Values estimated by a neural network (not first-principles results):

crystal	symmetry	system	theory	remark	result
NaIn2NbN4	Pmn21	(110) surface	ML-r2SCAN	-	ionization potential 4.50 eV
Gd3TiO6	Ia-3	-	ML-r2SCAN	-	bulk modulus 147 GPa
LiOH(001) deposited on HfO2(001) (Pbca)	-	-	ML-r2SCAN+rVV10	this method failed a lab check	work of separation 0.82 J/m²
Sc3GaO6	R-3	Ni_Sc defect	ML-r2SCAN with HSE06 band edges	further charges may be stable	transition level above valence band (0/-1) 1.89 eV
Ni5Ga3Si2	Cmcm	-	ML-r2SCAN	-	shear modulus 80 GPa
film of La(001) on fluorite-type CdF2(110)	-	-	ML-r2SCAN+rVV10 with HSE06 band edges	-	electron barrier -0.13 eV
Li5Ho4Si4O16F	I-4	-	ML-r2SCAN	-	electronic permittivity 3.08
Fr2KAl3F12	R-3m	-	ML-r2SCAN	-	mean electron mass 0.48 electron masses